# Neural-network predictions (not simulated directly)

Q: What does ML-r2SCAN with HSE06's shift give for Ge$_{24}$Sb$_{49}$Se$_{27}$ glass (at.%) (remark: a learned potential made the glass; this method failed a lab check)?
A: The predicted Tauc gap is 0.29 eV.

Task: estimate the ML-r2SCAN with HSE06's shift result for Nb$_2$O$_5$–TiO$_2$–ZrO$_2$ glass (58.7 mol% Nb$_2$O$_5$, 33.3 mol% TiO$_2$, 7.9 mol% ZrO$_2$) (remark: a learned potential made the glass; this method failed a lab check).
Answer: predicted Tauc gap 4.13 eV

Task: estimate the ML-r2SCAN with HSE06's shift result for amorphous Ga53Na33W14 oxide (remark: a learned potential made the glass; this method failed a lab check).
Answer: predicted Tauc gap 4.21 eV

Q: What does ML-r2SCAN with HSE06's shift give for Ge$_{14}$As$_{22}$S$_{64}$ glass (at.%) (remark: a learned potential made the glass; this method failed a lab check)?
A: The predicted Tauc gap is 2.34 eV.

Q: What does ML-r2SCAN with HSE06's shift give for amorphous Ta51Nb39Ba10 oxide (remark: a learned potential made the glass; this method failed a lab check)?
A: The predicted Tauc gap is 4.37 eV.

Task: estimate the ML-r2SCAN with HSE06's shift result for non-crystalline Hf$_{56}$Ag$_{35}$Sb$_9$ (at.%) (remark: a learned potential made the glass; this method failed a lab check).
Answer: predicted Tauc gap 2.35 eV

Task: estimate the ML-r2SCAN with HSE06's shift result for B$_2$O$_3$–Ta$_2$O$_5$–ZrO$_2$ glass (30.2 mol% B$_2$O$_3$, 24.8 mol% Ta$_2$O$_5$, 45 mol% ZrO$_2$) (remark: a learned potential made the glass; this method failed a lab check).
Answer: predicted Tauc gap 5.00 eV

Q: What does ML-r2SCAN with HSE06's shift give for Ag$_{33}$Ga$_8$Sb$_{18}$Te$_{41}$ glass (at.%) (remark: a learned potential made the glass; this method failed a lab check)?
A: The predicted Tauc gap is 0.61 eV.

Task: estimate the ML-r2SCAN with HSE06's shift result for amorphous Hf54B46 oxynitride with 48% N (remark: a learned potential made the glass; this method failed a lab check).
Answer: predicted Tauc gap 3.71 eV

Q: What does ML-r2SCAN with HSE06's shift give for amorphous Ta77In12Al11 oxide (remark: a learned potential made the glass; this method failed a lab check)?
A: The predicted Tauc gap is 4.68 eV.

Task: estimate the ML-r2SCAN with HSE06's shift result for Hf$_{0.67}$Si$_{0.2}$Al$_{0.13}$O$_{0.77}$N$_{0.77}$ glass (remark: a learned potential made the glass; this method failed a lab check).
Answer: predicted Tauc gap 3.59 eV

Task: estimate the ML-r2SCAN with HSE06's shift result for amorphous Te50W50 oxide (remark: a learned potential made the glass; this method failed a lab check).
Answer: predicted Tauc gap 3.64 eV

Task: estimate the ML-r2SCAN with HSE06's shift result for P$_2$O$_5$–Al$_2$O$_3$–Nb$_2$O$_5$ glass (80 mol% P$_2$O$_5$, 13 mol% Al$_2$O$_3$, 7 mol% Nb$_2$O$_5$) (remark: a learned potential made the glass; this method failed a lab check).
Answer: predicted Tauc gap 4.85 eV

Q: What does ML-r2SCAN with HSE06's shift give for La$_2$O$_3$–TiO$_2$–HfO$_2$ glass (30.7 mol% La$_2$O$_3$, 37.9 mol% TiO$_2$, 31.4 mol% HfO$_2$) (remark: a learned potential made the glass; this method failed a lab check)?
A: The predicted Tauc gap is 4.62 eV.

Task: estimate the ML-r2SCAN with HSE06's shift result for non-crystalline Nb$_{65}$Sb$_{35}$ (at.%) (remark: a learned potential made the glass; this method failed a lab check).
Answer: predicted Tauc gap 2.41 eV

Task: estimate the ML-r2SCAN with HSE06's shift result for In$_{20}$Ge$_{14}$Se$_{66}$ glass (at.%) (remark: a learned potential made the glass; this method failed a lab check).
Answer: predicted Tauc gap 1.53 eV